trigonal Sr2Y2O5 (space group #144) / ML-DFT (r2SCAN) (remark: without LO-TO splitting) / ω_max(Γ): 607 1/cm
monoclinic BaScIO6 (space group #4) / ML-r²SCANh (remark: without LO-TO splitting) / ω_max(Γ): 768 1/cm
monoclinic C6H6Ge4Se2 (space group #14) / ML-r²SCAN+rVV10 (remark: without LO-TO splitting) / ω_max(Γ): 3233 1/cm
tetragonal Na2CaP4O12 (space group #125) / ML-DFT (r2SCAN) (remark: without LO-TO splitting) / ω_max(Γ): 1279 1/cm
tetragonal Mn2CoSnSe4 (space group #121) / ML-DFT (r2SCAN) (remark: without LO-TO splitting) / ω_max(Γ): 230 1/cm
orthorhombic ZnWO3 (space group #70) / ML-r²SCAN+U (remark: without LO-TO splitting) / ω_max(Γ): 780 1/cm
triclinic Zn2WO5 (space group #2) / ML-DFT (r2SCAN) (remark: without LO-TO splitting) / ω_max(Γ): 929 1/cm
MgWF6 (space group Ama2) / ML-r²SCAN+U (remark: without LO-TO splitting) / ω_max(Γ): 679 1/cm
cubic Mg6SnSe8 (space group #225) / ML-DFT (r2SCAN) (remark: without LO-TO splitting) / ω_max(Γ): 283 1/cm
monoclinic Rb4NiMo3Br10O6 (space group #9) / ML-r²SCAN+U (remark: without LO-TO splitting) / ω_max(Γ): 1057 1/cm
SnSe2O7 (space group P21/c) / ML-DFT (r2SCAN) (remark: without LO-TO splitting) / ω_max(Γ): 955 1/cm
rhombohedral Li7SbO6 (space group #146) / ML-r²SCANh (remark: without LO-TO splitting) / ω_max(Γ): 711 1/cm